Surrogate-model predictions

surrogate r2SCAN+rVV10 predicts that the GdScO3(100)/Rb2S(110) interface has a work of interfacial separation of 0.9 J/m^2.

surrogate r2SCAN+rVV10 gives the CuS(0001)/TiAl(001) interface a work of interfacial separation of 5.5 J/m^2.

surrogate r2SCAN+rVV10 predicts that the Ta3Al2C(100)/Bi2Ir2O7(100) interface has a work of interfacial separation of 4.9 J/m^2.

surrogate r2SCAN+rVV10 gives Fm-3m CaS(100) on Pnnm FeP2(010) a work of interfacial separation of 0.5 J/m^2.

surrogate r2SCAN+rVV10 gives the HfTe2(0001)/ScAl3(111) interface a work of interfacial separation of 0.7 J/m^2.

surrogate r2SCAN+rVV10 predicts that the Hf3AlN(010)/Sc2Si2O7(010) interface (remark: this method failed a lab check: work of separation) has a work of interfacial separation of 2.1 J/m^2.

surrogate r2SCAN+rVV10 gives the Ca2SnO4(010)/InGaP2(100) [zincblende (110)] interface a work of interfacial separation of 1.7 J/m^2.

surrogate r2SCAN+rVV10 predicts that the Ir(111)/Pt2Ge(10-10) interface has a work of interfacial separation of 3.7 J/m^2.

surrogate r2SCAN+rVV10 gives the Sr3P2O8(0001)/CuBSe2(103) interface a work of interfacial separation of 0.5 J/m^2.

surrogate r2SCAN+rVV10 predicts that the NiS(11-20)/Au(110) interface has a work of interfacial separation of 1.4 J/m^2.

surrogate r2SCAN+rVV10 gives P6/mmm TiB2(10-12) on Fm-3m NbN(100) a work of interfacial separation of 3.9 J/m^2.

surrogate r2SCAN+rVV10 gives the BaNbO3(100)/Ba3In2O6(001) interface (remark: this method failed a lab check: work of separation) a work of interfacial separation of 3.1 J/m^2.

surrogate r2SCAN+rVV10 predicts that the HfN(100)/TmIn3(110) interface has a work of interfacial separation of 1.7 J/m^2.

surrogate r2SCAN+rVV10 gives Cmc21 Cs2Se3(010) on P21/c Ca3WO6(001) a work of interfacial separation of 0.5 J/m^2.

surrogate r2SCAN+rVV10 predicts that La(001)/La2SiO5(−101) (remark: this method failed a lab check: a work of adhesion's change between two substrates) has a work of separation (WoS) of 1.1 J/m^2.

surrogate r2SCAN+rVV10 predicts that the Ni(111)/AlInN2(010) [wurtzite (10-10)] interface (remark: this method failed a lab check: work of separation) has a work of interfacial separation of 2.4 J/m^2.

surrogate r2SCAN+rVV10 gives I41/amd YPO4(100) on I41/a ZrGeO4(112) a work of interfacial separation of 2 J/m^2.

surrogate r2SCAN+rVV10 gives the LuMg(110)/Re(0001) interface a work of interfacial separation of 3.7 J/m^2.

surrogate r2SCAN+rVV10 predicts that Cr(110)/CaF2(110) (remark: this method failed a lab check: a work of adhesion's change between two substrates) has a work of separation (WoS) of 0.8 J/m^2.

surrogate r2SCAN+rVV10 gives R-3c Ti2O3(11-20) on Cmmm Ta5B6(010) a work of interfacial separation of 2.7 J/m^2.

surrogate r2SCAN+rVV10 predicts that the SrH2(100)/MoO3(100) interface has a work of interfacial separation of 1.4 J/m^2.

surrogate r2SCAN+rVV10 gives the PaAs2(001)/ZnV2O6(001) interface (remark: this method failed a lab check: work of separation) a work of interfacial separation of 1.2 J/m^2.

surrogate r2SCAN+rVV10 predicts that R-3m CaGa2As2(10-14) on Pnma InSbS3(001) has a work of interfacial separation of 0.9 J/m^2.

surrogate r2SCAN+rVV10 predicts that the BiTaO4(010)/rhombohedral MoS2(0001) interface has a work of interfacial separation of 0.3 J/m^2.